{"formula": "Ba2ScO3F", "sg": "I4mm, No. 107", "xc": "ML-r2SCAN", "mean electron effective mass [electron masses]": 0.65}
{"formula": "Ag2HgSiS4", "sg": "Pmn21", "xc": "ML-r2SCAN+rVV10", "predicted band gap [eV]": 0.93}
{"formula": "Rb3H6TeO6Cl3", "sg": "R-3c, No. 167", "xc": "ML-HSE06", "electronic permittivity": 2.38}
{"formula": "CaIn2As2", "sg": "P2_1/c, No. 14", "xc": "ML-HSE06, on the structure from r2SCAN+rVV10", "electronic permittivity in HSE06": 12.2}